Rough figures, taken from calculations and perturbed at random

- zinc-blende AlAs, O_As-V_Al pair: approximate HSE06 E(-1/-2) − E_VBM 0.85 eV
- hafnon, HfSiO4, titanium in place of one hafnium atom next to yttrium on the hafnium site: approximate HSE06 (+1/0) level measured from the valence band maximum 0.41 eV
- wurtzite GaN, B on Ga's site next to Zn on Ga's site: approximate HSE06 ε(0/-1) − E_V 0.39 eV
- β-Si3N4, substitutional Si on the N site with Ti substituting for Si as its nearest neighbour: approximate HSE06 (remark: some electrons of Si_N–Ti_Si(-3) may be the host's own) transition level above valence band (-2/-3) 5.69 eV
- bixbyite Y2O3, complex of F replacing an O atom and a V_Y vacancy: approximate HSE06 (remark: the host may rearrange around F_O–v_Y(+1)) E(+1/-2) − E_VBM 1.04 eV
- wurtzite ZnO [P63mc], 1NN complex of F on the O sublattice with an empty Zn lattice site: approximate HSE06 transition level above valence band (+1/0) 0.38 eV
- diamond, single O atom replacing C adjacent to As at a site normally held by C: approximate HSE06 (remark: As_C–O_C(0) has rearranged away from the named sites) (+1/0) level measured from the valence band maximum 1.17 eV
- diamond-cubic Ge, In on Ge's site next to In on Ge's site: approximate HSE06 E(-1/-2) − E_VBM 0.62 eV
- baddeleyite-type HfO2, S in place of one O atom: approximate HSE06 (remark: the host may rearrange around S_O(+6); S_O(+6) may not be converged) energy of the +6/+4 transition above the valence band top 1.2 eV
- β-Ga2O3 [C2/m], Be on Ga's site next to a vacancy of O: approximate HSE06 +1/-1 ionization level above the VBM 3.32 eV
- zinc-blende GaP [F-43m], empty P lattice site next to one H atom in an interstitial position: approximate HSE06 (remark: v_P–H_i(-2) can rearrange into a lower defect; v_P–H_i can rearrange into a lower defect) -1/-2 ionization level above the VBM 1.74 eV
- HfZrO4 [Pc], single Ta atom replacing Hf directly beside a vacant O site, an ordered alloy: approximate HSE06 +1/0 ionization level above the VBM 4.81 eV
- alpha-Al2O3 [R-3c], C on O's site next to interstitial Cu: approximate HSE06 (remark: a level of C_O–Cu_i may be missing) 0/-1 charge-state transition energy above the VBM 5.51 eV
- CuAu-I ordered InGaAs2 [P-4m2], In vacancy paired with Si occupying one Ga site at nearest-neighbour distance, an ordered alloy: approximate HSE06 (remark: Si_Ga–v_In(+1) can rearrange into a lower defect; Si_Ga–v_In can rearrange into a lower defect; at or just beyond a band edge in HSE06) ε(+1/0) − E_V -0.65 eV
- cubic BAs [F-43m], 1NN complex of As on the B sublattice with the V_B defect: approximate HSE06 transition level above valence band (+1/0) 0.07 eV
- bixbyite Sc2O3, N_O-V_O pair: approximate HSE06 transition level for +2/+1 relative to the VBM 1.65 eV
- c-In2O3, nearest-neighbor pair of nitrogen in place of one oxygen atom and gallium in place of one indium atom: approximate HSE06 transition level above valence band (+3/+2) 1.22 eV
- 4H-SiC [P63mc], S atom occupying a C site: approximate HSE06 position of the +2/+1 level above the VBM 2.69 eV
- α-quartz SiO2, S on O's site next to a vacancy of O: approximate HSE06 (remark: S_O–v_O(-2) has rearranged away from the named sites; the host may rearrange around S_O–v_O(-2)) ε(-1/-2) − E_V 7.85 eV
- cubic BN, interstitial H atom next to a vacancy on the B sublattice: approximate HSE06 location of ε(-1/-2) above the valence band edge 2.21 eV
- wurtzite AlN [P63mc], O_N-Zr_Al complex: approximate HSE06 location of ε(+2/+1) above the valence band edge 3.46 eV
- MgO [Fm-3m], Ti_Mg-V_O pair: approximate HSE06 transition level above valence band (+3/+2) 3.08 eV
- tetragonal GeO2, As on Ge's site next to F on O's site: approximate HSE06 E(+2/0) − E_VBM 2.91 eV
- zinc-blende GaAs [F-43m], Ga atom occupying an As site next to Zn replacing a Ga atom: approximate HSE06 ε(0/-1) referenced to the valence band edge -0.19 eV